# Learned estimates of DFT results for materials that may not exist

Cs2RbGa9 (space group #119) by ML-DFT-r2SCAN → lattice vibrational free energy at 200 K -12.5 meV/atom
Sr2(SeO4)Cl2 (space group #15) by ML-DFT-r2SCAN → lattice vibrational free energy at 200 K 34.2 meV/atom
Rh2CuZn (space group #225) by ML-DFT-r2SCAN → lattice vibrational free energy at 200 K 9.4 meV/atom
FeCo3Cr4O12 (space group #204) by ML-r2SCAN+U → lattice vibrational free energy at 200 K 68.5 meV/atom
SrZnNiF6 (space group #163) by ML-r2SCAN+U → lattice vibrational free energy at 200 K 29.5 meV/atom
Sr2ZnN2 (space group Ibam) by ML-r2SCAN+rVV10 → lattice vibrational free energy at 200 K 25.7 meV/atom
PrAlO3 (space group Pnma) by ML-DFT-r2SCAN → lattice vibrational free energy at 200 K 62.7 meV/atom
Ce8ZrNi8Pt2O29 (space group #148) by ML-r2SCAN+U → lattice vibrational free energy at 200 K 47.7 meV/atom
Ir6RuO12 (space group #148) by ML-DFT-r2SCAN → lattice vibrational free energy at 200 K 63.8 meV/atom
elemental nitrogen (N) (space group #194) by ML-r2SCAN+rVV10 → lattice vibrational free energy at 200 K 51.3 meV/atom
YIn3Sb2P2 (space group #215) by ML-DFT-r2SCAN → lattice vibrational free energy at 200 K -2.8 meV/atom
K2Te9Mo3Se9 (space group P21) by ML-DFT-r2SCAN → lattice vibrational free energy at 200 K -12.6 meV/atom
MgCu7GePd2Pt (space group #1) by ML-DFT-r2SCAN → lattice vibrational free energy at 200 K 4.8 meV/atom
Ti3InO (space group #63) by ML-DFT-r2SCAN → lattice vibrational free energy at 200 K 32.3 meV/atom
Na3NbO4 (space group C2/c) by ML-DFT-r2SCAN → lattice vibrational free energy at 200 K 48.7 meV/atom
VNi5Cu2 (space group #139) by ML-DFT-r2SCAN → lattice vibrational free energy at 200 K 22.1 meV/atom
Y3MgBTe7 (space group #173) by ML-DFT-r2SCAN → lattice vibrational free energy at 200 K -6.0 meV/atom
Y6Tl2S (space group #47) by ML-DFT-r2SCAN → lattice vibrational free energy at 200 K -12.4 meV/atom
Bi2SO5 (space group Pc) by ML-DFT-r2SCAN → lattice vibrational free energy at 200 K 45.8 meV/atom
stannite-type copper magnesium tin sulfide by ML-DFT-r2SCAN → lattice vibrational free energy at 200 K 16.3 meV/atom
Y3In6Ge8Ir6Pt (space group #38) by ML-DFT-r2SCAN → lattice vibrational free energy at 200 K -3.0 meV/atom
Ba9Si18Ge2P12 (space group #187) by ML-DFT-r2SCAN → lattice vibrational free energy at 200 K 23.3 meV/atom
BaYAuTe3 (space group #11) by ML-r2SCAN+rVV10 → lattice vibrational free energy at 200 K -25.9 meV/atom
Ba3Cu2Zn2As4 (space group P-3m1) by ML-DFT-r2SCAN → lattice vibrational free energy at 200 K -8.7 meV/atom
RhAl5 (space group #182) by ML-DFT-r2SCAN → lattice vibrational free energy at 200 K 32.3 meV/atom
Cs2CoAsO4 (space group #36) by ML-r2SCAN+U → lattice vibrational free energy at 200 K 25.5 meV/atom
Ca2CoGeO6 (space group #14) by ML-r2SCAN+U → lattice vibrational free energy at 200 K 59.7 meV/atom
Ba2NiUO6 (space group Fm-3m) by ML-r2SCAN+U → lattice vibrational free energy at 200 K 33.2 meV/atom
Hg4Te3S (space group #31) by ML-r2SCAN+rVV10 → lattice vibrational free energy at 200 K -35.2 meV/atom
Mn2Ge2TeSeS2 (space group Pmc21) by ML-r2SCAN+rVV10 → lattice vibrational free energy at 200 K 2.3 meV/atom
KTlF3 (space group #2) by ML-DFT-r2SCAN → lattice vibrational free energy at 200 K 3.0 meV/atom
Sr3P2 (space group C2/m) by ML-r2SCAN+rVV10 → lattice vibrational free energy at 200 K -1.5 meV/atom